crystal	space group	system	method	remark	result
Co₂Ni₃Pt₂Zn₂Zr₂	Cmmm	-	ML-r2SCAN	-	bulk modulus 179 GPa
AsS₃Sc	Pnma	substitutional Pd on the Sc site (Pd_Sc)	ML-r²SCAN+rVV10 with HSE06 band edges	further charges may be stable	(+/0) CTL above the VBM 0.62 eV
Zn7Fe2Sn2Os4O22	P21	-	ML-r²SCAN+U	-	bulk modulus 194 GPa
BaNb₄O₁₃Ti	Cmcm	-	ML-HSE06	-	predicted electronic band gap 3.61 eV
amorphous Y₁₅.₁Ga₁₀.₉Hf₇.₉Si₃.₈O₆₂.₃	-	-	ML-r²SCAN+rVV10	a learned potential made the glass	Young modulus 114 GPa
CaLaPt₃ScZn₃	P6/mmm	-	ML-r2SCAN	-	E_form -0.89 eV per atom
CaFe₁₂Lu₇Si₁₆	P3̄m1	(101̄1) face	ML-RPBE	-	energy of nitrogen adsorption with the revised Perdew–Burke–Ernzerhof (RPBE) functional -0.86 eV
CaSn₀.₅Ti₀.₅O₃/KTaO₃ interface (substrate: NdGaO₃(001))	-	-	an ML model of a dielectric-dependent hybrid + spin-orbit coupling	this method failed a lab check	valence-band offset (CaSn₀.₅Ti₀.₅O₃ minus KTaO₃) -0.19 eV